- Ba2MgAs2 (Cmc21), K on Ba's site: ML-HSE06 (remark: further charges may be stable) (0/-) level relative to the valence band maximum 0.0 eV